Neural-network predictions for possibly hypothetical materials.

Task: estimate the ML-r2SCAN meta-GGA result for Ni2Mn2YC (P3m1, no. 156).
Answer: lowest plasmon frequency 13 eV

Q: What does ML-HSE06 hybrid DFT give for RbAg3Se2 (C2/m)?
A: The R (below Eg) is 0.19.